Calculated results with some random noise added

{"compound": "BN", "space_group": "#216", "system": "substitutional Be on the B site next to substitutional Be on the B site (Be_B–Be_B)", "method": "approximate DFT-HSE06", "remark": "a level of Be_B–Be_B(0) may be missing", "binding energy Eb for Be_B′ + Be_B′ + 2 h⁺ -> (Be_B-Be_B)× (positive means attraction) [eV]": 0.47}
{"compound": "wurtzite GaN", "space_group": "P63mc", "system": "F on N's site next to a vacancy of Ga", "method": "approximate DFT-HSE06", "binding energy Eb for F_N•• + V_Ga′ -> (F_N-V_Ga)• (positive means attraction) [eV]": 2.99}
{"compound": "monoclinic ZrO₂", "system": "substitutional Sc on the Zr site next to substitutional Ti on the Zr site (Sc_Zr–Ti_Zr)", "method": "approximate DFT-HSE06", "remark": "the host may rearrange around Sc_Zr–Ti_Zr(+2); the host may rearrange around Sc_Zr(+1)", "binding energy Eb for Sc_Zr• + Ti_Zr• -> (Sc_Zr-Ti_Zr)•• (positive means attraction) [eV]": 0.01}
{"compound": "HfO₂", "space_group": "#29", "system": "substitutional Al on the Hf site next to substitutional N on the O site (Al_Hf–N_O)", "method": "approximate DFT-HSE06", "binding energy Eb for Al_Hf′ + N_O× -> (Al_Hf-N_O)′ (positive means attraction) [eV]": 0.59}
{"compound": "ordered Hf₀.₅Zr₀.₅O₂", "space_group": "#7", "system": "substitutional Ta on the Hf site next to a vacancy on the Zr sublattice (Ta_Hf–V_Zr), an ordered alloy", "method": "approximate DFT-HSE06", "remark": "Ta_Hf–v_Zr can rearrange into a lower defect; v_Zr can rearrange into a lower defect", "binding energy Eb for Ta_Hf• + V_Zr′′ -> (Ta_Hf-V_Zr)′ (positive means attraction) [eV]": 1.15}
{"compound": "β-Si3N4", "space_group": "P63/m", "system": "C on N's site next to Mg on Si's site", "method": "approximate DFT-HSE06", "remark": "C_N–Mg_Si can rearrange into a lower defect", "binding energy Eb for neutral defects (positive means attraction) [eV]": 1.32}